Estimates, from a fitted model

compound | ML-estimated Young's modulus [GPa]
Ti$_{0.3}$W$_{0.7}$C 521
Bi$_{3}$IO$_{7}$ 69
MgTl$_{3}$ 21.5
Co$_{23}$O$_{6}$ 165
ZrTi$_{2}$ (space group Fd$\bar{3}$m) 88
EuFe$_{2}$Si$_{2}$ 164
Pr$_{5}$Ba$_{4}$ 22.1
ZrPd$_{2}$ 110